Neither calculated nor measured, every value below is a machine-learned model's estimate of what the named method would find. Some random noise has been added.

Result for zinc-blende BAs containing the Al-on-B substitution and N at a site normally held by As as nearest neighbours (remark: all defects neutral), ML-HSE06 level, pair binding energy: about 2.3 eV.
In the case of a single Ba atom replacing Ti paired with an interstitial C atom at nearest-neighbour distance in anatase TiO2, the pairing energy (isolated neutral defects minus neutral pair, positive if bound) from ML-HSE06 is 2.40 eV.
System: one Sb atom in place of a host O atom with P occupying one O site as its nearest neighbour in hafnon, HfSiO4; functional: ML-HSE06; pair binding energy (energy of the isolated neutral defects minus that of the neutral pair): 1.25 eV.
For a system consisting of the first-neighbour pair formed by interstitial Ag and an extra W atom between lattice sites in 4H-SiC, the ML-HSE06 pair dissociation energy (energy needed to split the neutral pair into isolated neutral defects) is about 1.62 eV.
For an extra Fe atom on the monolayer and the H adatom side by side in monolayer MoTe2, the neutral binding energy (referenced to the two isolated neutral defects, positive if pairing is favoured) expected from ML-HSE06 is 1.73 eV.
The ML-HSE06 functional places the pairwise binding energy for the nearest-neighbour pair of an added W atom on top of the layer and Sb occupying one Te site in monolayer MoTe2 (remark: all defects neutral) at 1.7 eV.
Estimated neutral complex binding energy for Pt at an interstitial site immediately neighbouring Fe substituting for Mo in bulk 2H-MoS2 (ML-HSE06): 1.3 eV.
With ML-HSE06, the neutral-state binding energy for a single Cr interstitial immediately neighbouring a single Hf interstitial in GaSb (F-43m) is about 1.39 eV.
Evaluating the binding energy (energy released when two neutral defects form a neutral pair) for zinc-blende GaAs with the Ti_i defect sitting right next to H at an interstitial site with ML-HSE06 gives 1.7 eV.
For the neutral complex binding energy for the 1NN complex of Se substituting for S with the V_S defect in ZnS (F-43m), the ML-HSE06 value is about 1.1 eV.
In ML-HSE06, the pairwise binding energy associated with rutile GeO2 with S substituting for O sitting right next to one Zr atom in place of a host Ge atom (remark: all defects neutral) is about 0.4 eV.
Note on the Br_S substitutional defect and interstitial Hf side by side in zinc-blende ZnS: binding energy (separated minus paired, all defects neutral) with ML-HSE06 is about 0.30 eV.
Checked the ML-HSE06 defect-defect binding energy for an interstitial Pt atom with interstitial Pd as its nearest neighbour in zinc-blende BAs (remark: all defects neutral) and got 2.0 eV.
The short answer is that the ML-HSE06 pairing energy (isolated neutral defects minus neutral pair, positive if bound) for F at a site normally held by O with Li at an interstitial site as its nearest neighbour in InGaZnO4 (P2/m) is about 0.42 eV.
For reference, the ML-HSE06 binding energy (neutral pair relative to its separate neutral parts, positive if bound) for the 1NN complex of an interstitial Pd atom with the Te_N substitutional defect in wurtzite GaN is about 1.11 eV.
